Ba5Si4 in C2/m
functional: ML-r2SCAN meta-GGA
daylight through a 10 nm film: 31.5 %

Y6MnHf2S14 in P3
functional: ML-r2SCAN shifted to the HSE06 gap
efficiency of an ideal solar cell 0.5 μm thick by direct absorption: 10.1 %